Formula  Symmetry  Theory  Remark  Result
Sc4Mg3Hf(103) surface  P4/mmm  ML-BEEF-vdW, on RPBE's structures  -  CO adsorption energy (BEEF-vdW) -3.07 eV
CaPtTeO6  P-31c  ML-DFT-HSE06  -  clamped-ion dielectric permittivity ε(∞) 3.95
GdHg(001) surface  P-4  ML-RPBE  -  RPBE adsorption energy of OH -1.99 eV
RuSb contact on GaN (000-1)  -  ML-r2SCAN with HSE06 band edges  this method failed a lab check  φ_Bn 1.69 eV